Formula, Symmetry, Theory, Bulk modulus B [GPa]
MgPtAu, "Cmcm, No. 63", ML-r2SCAN, 141